{"compound": "Ni(111) on Nb-ended NbB2(0001) (aluminium diboride structure)", "method": "ML-r2SCAN+rVV10", "remark": "this method failed a lab check", "work of separation [J m⁻²]": 5.42}
{"compound": "TiN(001) on VN(001) (rock salt structure)", "method": "ML-r2SCAN+rVV10", "remark": "this method failed a lab check", "work of separation [J m⁻²]": 1.30}
{"compound": "Pd(111)/N-terminated tungsten carbide-structured TaN(101̄2) interface", "method": "ML-r2SCAN+rVV10", "remark": "this method failed a lab check", "work of separation [J m⁻²]": 2.37}
{"compound": "Cu(111)/LaGaO₃(100) interface", "method": "ML-r2SCAN+rVV10", "remark": "this method failed a lab check", "work of separation [J m⁻²]": 1.16}